Machine-learning estimates for possibly hypothetical materials:

With ML-r2SCAN, we obtain for LaCaMg14 in Amm2 a bare plasma frequency ωpl of 3.5 eV. With ML-r2SCAN, we obtain for AuCuPd2Y4 in R-3m a bare plasma frequency ωpl of 5.2 eV. With ML-r2SCAN, we obtain for Y3Pd4Ag2 in C2/m a bare plasma frequency ωpl of 4.0 eV. With ML-r2SCAN+rVV10, we obtain for Co8LiSc4 in Cm a bare plasma frequency ωpl of 2.7 eV. Calculations on Pd2Au6La in P6/mmm with ML-r2SCAN yield a bare plasma frequency ωpl of 4.8 eV. With ML-r2SCAN, we obtain for GaK in Pnma a bare plasma frequency ωpl of 2.1 eV. Calculations on GaInS2N2 in P4/mmm with ML-r2SCAN+rVV10 yield a bare plasma frequency ωpl of 2.4 eV. Calculations on Ag2ZnV2Ti5Ba10 in Cm with ML-r2SCAN yield a bare plasma frequency ωpl of 1.2 eV. With ML-r2SCAN, we obtain for PtPdGaSrBa in C2/m a bare plasma frequency ωpl of 3.1 eV. With ML-r2SCAN, we obtain for InAgSr in Imm2 a bare plasma frequency ωpl of 3.5 eV. With ML-r2SCAN, we obtain for Rh8PtNi2V12 in P6_3/mmc a bare plasma frequency ωpl of 2.5 eV. Calculations on Ti2PTe2 in P63/mmc with ML-r2SCAN+rVV10 yield a bare plasma frequency ωpl of 3.0 eV. With ML-r2SCAN, we obtain for Si4Cd3Sn in Pmm2 a bare plasma frequency ωpl of 4.1 eV. With ML-r2SCAN, we obtain for Al12Ru in Im-3 a bare plasma frequency ωpl of 4.3 eV. Calculations on Pt2SrSi in Pnma with ML-r2SCAN yield a bare plasma frequency ωpl of 3.4 eV. Calculations on CoMn3Hf4 in P2/m with ML-r2SCAN yield a bare plasma frequency ωpl of 2.6 eV. With ML-r2SCAN, we obtain for TiNb3V3 in R-3 a bare plasma frequency ωpl of 3.1 eV. Calculations on PtCu2F6 in C2/c with ML-r2SCAN+U+rVV10 yield a bare plasma frequency ωpl of 0.9 eV. With ML-r2SCAN, we obtain for Y3Sc3Ga10W2 in Amm2 a bare plasma frequency ωpl of 2.4 eV. Calculations on Fe4YbGe2 in P-1 with ML-r2SCAN yield a bare plasma frequency ωpl of 2.9 eV. Calculations on AuRh3Pt2Ga12 in P4/mmm with ML-r2SCAN yield a bare plasma frequency ωpl of 6.0 eV. With ML-r2SCAN, we obtain for Ru7Bi16NiDy48 in P2_1/m a bare plasma frequency ωpl of 1.3 eV. Calculations on Al2ScYGe2C in Cm with ML-r2SCAN yield a bare plasma frequency ωpl of 2.3 eV. Calculations on Pt2SrSb2 in P2_1/m with ML-r2SCAN yield a bare plasma frequency ωpl of 4.1 eV. With ML-r2SCAN, we obtain for In6Zr5Pu4 in P-1 a bare plasma frequency ωpl of 1.4 eV. With ML-r2SCAN, we obtain for TbAlIn2BAs2W in P4mm a r2SCAN plasma frequency of 3.8 eV. Calculations on Ni3Ag2O8 in C2/m with ML-r2SCAN yield a bare plasma frequency ωpl of 1.4 eV. Calculations on Sc6In4Si3B2Ir15 in P-3 with ML-r2SCAN yield a bare plasma frequency ωpl of 2.7 eV. With ML-r2SCAN, we obtain for BiCu6La12 in Im-3 a bare plasma frequency ωpl of 1.8 eV. With ML-r2SCAN, we obtain for IrCo3Hf4 in R-3m a bare plasma frequency ωpl of 3.6 eV. With ML-r2SCAN, we obtain for Ru3In2Al8Mg3 in P2_1/m a bare plasma frequency ωpl of 3.2 eV. Calculations on Ni5ZrTe in P4/mmm with ML-r2SCAN yield a bare plasma frequency ωpl of 2.7 eV.